MgSe1−xTex (x = 0.875)/CdSe1−xTex (x = 0.1875) heterojunction on a (110) MgTe substrate; ML-HSE06+SOC (remark: this method failed a lab check); ΔEc (CdSe0.8125Te0.1875 relative to MgSe0.125Te0.875) -1.58 eV
1L-GaTe on a Pb(111) electrode; ML-r²SCAN+rVV10; unrelaxed W_sep 0.33 J/m2
hexagonal AlAgSi (P6_3mc, no. 186); ML-r2SCAN meta-GGA; heat of formation 0.13 eV/atom
rhombohedral ZnMnTi2O6 (R3, no. 146); ML-r2SCAN meta-GGA; compression modulus 181 GPa
C12H17NO3 (P-1); ML-r²SCAN+rVV10; shear modulus μ 5.8 GPa
amorphous Ge13Ga16Si45S26; ML-HSE06 hybrid DFT (remark: a learned potential made the glass); estimated band gap Eg excluding band-tail states 2.03 eV
triclinic Cu(NO3)2 (P-1, no. 2); ML-r²SCAN+U+rVV10; compression modulus 24.6 GPa
face-centered cubic Rh(110) contact on cubic Cu3TaS4(110); ML-r²SCAN+rVV10 with HSE06 band edges (remark: this method failed a lab check); barrier height ΦBn 1.44 eV
monoclinic Ag6InSn8Br24(0 0 1) (C2, no. 5); ML-r2SCAN meta-GGA; γ_surf 0.08 J/m2
non-crystalline B0.66Zr0.18Al0.16O0.636N0.636; ML-r²SCAN+rVV10 (remark: a learned potential made the glass); Young modulus 107 GPa
monoclinic NbVO5 (Cc, no. 9); ML-r²SCAN+U+rVV10; compression modulus 62 GPa
hexagonal SiO3 (P6_322, no. 182); ML-HSE06 hybrid DFT; estimated energy gap 5.83 eV
non-crystalline Mg81C7N12 (mass density 2.215 g cm⁻³); ML-r2SCAN meta-GGA (remark: a learned potential made the glass); static dielectric constant 13.9
W (Im-3m), dilute Sc solute; ML-r2SCAN meta-GGA; E_sol relative to the pure solute element 0.17 eV
monoclinic BiVO4(010) covered by hexagonal K3As(10-10); ML-r²SCAN+rVV10 with HSE06 band edges; ΔEv (K3As relative to BiVO4) 2.57 eV
CaMnOS (Cmc21); ML-HSE06 hybrid DFT; clamped-ion dielectric permittivity ε(∞) 4.33